# ML estimates for possibly hypothetical materials

According to ML-HSE06 hybrid DFT, MgHfN₂ [I4₁/amd] has an ε∞ of 7.0.

At the ML-r2SCAN meta-GGA level, MgBeS₂ [Cm] shows an ε∞ of 4.3.

At the ML-r2SCAN meta-GGA level, MgCaS₂ [P3m1] shows a r2SCAN high-frequency relative permittivity of 4.1.

At the ML-r2SCAN meta-GGA level, CsLa₂NbO₆ [C2/m] shows an ε∞ of 3.8.

According to ML-r2SCAN meta-GGA, C14H10N2Se [C2/c] has a r2SCAN high-frequency relative permittivity of 3.4.

At the ML-r2SCAN meta-GGA level, Na₂PdH₄ [I4/mmm] shows an ε∞ of 3.2.

At the ML-HSE06 hybrid DFT level, ordered K₀.₅Na₁.₅CdSiS₄ [C2] shows an ε∞ of 3.9.

At the ML-HSE06 hybrid DFT level, Ba₂ZnMnO₄ [P2/m] shows an ε∞ of 4.1.

According to ML-HSE06 hybrid DFT, AgScCr₂O₈ [P3̄m1] has an ε∞ of 3.9.

At the ML-HSE06 hybrid DFT level, Al₂In₄S₁₅ [Cmme] shows an ε∞ of 5.5.

According to ML-r2SCAN meta-GGA, K3ZrMo4PO15 [Pm] has a r2SCAN high-frequency relative permittivity of 3.6.

According to ML-HSE06 hybrid DFT, Na₃La₃Se₂S₄ [P3₂] has an ε∞ of 5.0.

At the ML-r2SCAN meta-GGA level, ordered SrSe₀.₅S₀.₅ [R3m] shows a r2SCAN high-frequency relative permittivity of 4.4.

According to ML-r2SCAN meta-GGA, KAgIn₂Te₄ [I4̄] has a r2SCAN high-frequency relative permittivity of 7.5.

According to ML-HSE06 hybrid DFT, Mg₂Ti₅V₂P₂O₂₁ [Pnma] has an ε∞ of 4.0.

According to ML-HSE06 hybrid DFT, Sr₃(AlO₃)₂ [R3̄c] has an ε∞ of 3.0.